At the ML-r2SCAN+rVV10 level, Cu3Au(111) on Sr-ended SrVO3(001) (cubic perovskite structure) (remark: this method failed a lab check) shows a work of adhesion (at most twice the metal's surface energy) of 1.1 J/m².
At the ML-r2SCAN+rVV10 level, rhenium(0001)/V-terminated vanadium aluminum carbide (0001) (211 MAX type) (remark: this method failed a lab check) shows a work of adhesion (at most twice the metal's surface energy) of 6 J/m².
At the ML-r2SCAN+rVV10 level, vanadium(110)/boron oxide (01−11) (trigonal boria type) (remark: this method failed a lab check) shows a work of adhesion (at most twice the metal's surface energy) of 1.0 J/m².
According to ML-r2SCAN+rVV10, Nb(110) on LaInO3(001) (orthorhombic perovskite structure) (remark: this method failed a lab check) has a work of adhesion (at most twice the metal's surface energy) of 3.0 J/m².
At the ML-r2SCAN+rVV10 level, palladium(001)/Mo-terminated dimolybdenum boride (001) (CuAl2 type) (remark: this method failed a lab check) shows a work of adhesion (at most twice the metal's surface energy) of 4.2 J/m².
At the ML-r2SCAN+rVV10 level, strontium(111)/zinc fluoride (110) (rutile type) (remark: this method failed a lab check) shows a work of adhesion (at most twice the metal's surface energy) of 0.9 J/m².
At the ML-r2SCAN+rVV10 level, antimony(0001)/Ti-terminated Ti₂SC(0001) (211 MAX type) (remark: this method failed a lab check) shows a work of adhesion (at most twice the metal's surface energy) of 0.6 J/m².
According to ML-r2SCAN+rVV10, magnesium(0001)/yttrium orthoaluminate (001) (orthorhombic perovskite type) (remark: this method failed a lab check) has a work of adhesion (at most twice the metal's surface energy) of 1.1 J/m².
According to ML-r2SCAN+rVV10, indium(101)/lithium metasilicate (100) (lithium metasilicate type) (remark: this method failed a lab check) has a work of adhesion (at most twice the metal's surface energy) of 0.36 J/m².
According to ML-r2SCAN+rVV10, Rh(001) on TiSi2(111) (C49 structure) (remark: this method failed a lab check) has a work of adhesion (at most twice the metal's surface energy) of 5 J/m².
At the ML-r2SCAN+rVV10 level, aluminum(111)/scandium oxide (110) (bixbyite type) (remark: this method failed a lab check) shows a work of adhesion (at most twice the metal's surface energy) of 1.1 J/m².
At the ML-r2SCAN+rVV10 level, nickel(111)/potassium chloride (001) (rock salt type) (remark: this method failed a lab check) shows a work of adhesion (at most twice the metal's surface energy) of 0.46 J/m².
At the ML-r2SCAN+rVV10 level, tungsten(110)/gallium oxide (01−12) (corundum structure) (remark: this method failed a lab check) shows a work of adhesion (at most twice the metal's surface energy) of 2.6 J/m².
At the ML-r2SCAN+rVV10 level, potassium(110)/Zr-terminated calcium zirconate (010) (orthorhombic perovskite type) (remark: this method failed a lab check) shows a work of adhesion (at most twice the metal's surface energy) of 0.27 J/m².
According to ML-r2SCAN+rVV10, zinc(0001)/yttrium tantalate (010) (M′-fergusonite type) (remark: this method failed a lab check) has a work of adhesion (at most twice the metal's surface energy) of 0.42 J/m².
At the ML-r2SCAN+rVV10 level, AgMg(110) on Ta2C(01−11) (anti-CdI2 structure) (remark: this method failed a lab check) shows a work of adhesion (at most twice the metal's surface energy) of 2.2 J/m².